Machine-learned estimates follow: all values approximate what the named method would give, and none is a calculation or measurement. Some random noise has been added.

Property: minimum segregation energy (interface minus semiconductor interior, at the most favourable site); system: a substitutional N atom located at the SiGe(001)/MnSi (FeSi type) boundary (remark: an idealized interface); ML-estimated DFT (r2SCAN) value: -2.4 eV.
As for the vacancy-titanium pair (V(S)–Ti(i)) in cubic SZn, the complex binding energy for neutral defects (energy cost of separating the pair) with ML-estimated hybrid DFT (HSE06) comes out at about 2.84 eV.
This section concerns the Ag interstitial next to P at the S position in zinc-blende ZnS, whose binding energy Eb (neutral defects, isolated defects minus complex) in ML-estimated hybrid DFT (HSE06) is 3.3 eV.
For an overlayer of In(101) on N-terminated TaN(0001) (tungsten carbide structure) with 6.0 atoms of N per square nanometre at the buried interface (remark: not checked against measurements), ML-estimated DFT (r2SCAN) gives the interfacial work of separation (both surfaces relaxed, impurity retained by the one that binds it more strongly) as about 1.05 J m-2.
[ML-estimated hybrid DFT (HSE06)] The incremental interstitial binding energy for a vacant site bordered by three Ge in substitutional positions in Si with a single Na interstitial attached (remark: all defects neutral) is about 2.1 eV.
Our ML-estimated DFT (r2SCAN) estimate of the interfacial dopant segregation energy for an interface between TaC and SiGe(001) containing the Pd interstitial (remark: an idealized interface) is about -1.8 eV.
In ML-estimated hybrid DFT (HSE06), the total complex binding energy (summed formation energies of the neutral constituents minus that of the neutral cluster) associated with the Zn2SeV cluster in diamond-cubic germanium (#227) is 3.9 eV.
Note that the ML-estimated DFT (r2SCAN) segregation energy per dopant atom for interstitial Na where ZrGe₂ (C49) meets Si(001) (remark: an idealized interface) is about -1.52 eV.
Here the interfacial segregation energy for the RhSi/Si(110) interface with F at an interstitial site (remark: an idealized interface) is given by ML-estimated DFT (r2SCAN) as -1.7 eV.
For reference, the ML-estimated DFT (r2SCAN) bulk-to-interface transfer energy (dopant energy at the best interface site minus that in the semiconductor) for an interstitial Ru atom sitting between the Ir (fcc) film and the Ge(001) surface (remark: an idealized interface) is -2.8 eV.
The entry for Li(110) deposited over 8.8e14 O atoms per square centimetre on B-terminated TiB₂(0001) (aluminium diboride structure) (remark: this method has passed no lab check, and failed one on pairs that react) records the ML-estimated r²SCAN+rVV10 relaxed separation energy per unit area as 0.3 J m-2.
For a system consisting of an interface holding B impurities at 6.6e14 cm⁻² between Zn(0001) and V-terminated V₃Si(111) (A15 structure) (remark: not checked against measurements), the ML-estimated DFT (r2SCAN) relaxed separation work (lower of the values for leaving the impurity on the film or on the substrate) is 2.5 J m-2.
Note that the ML-estimated DFT (r2SCAN) segregation energy (minimum dopant energy over interface sites minus its energy within the semiconductor) for Ta (bcc) on Si(001) with an interstitial H atom at the interface (remark: an idealized interface) is -2.06 eV.
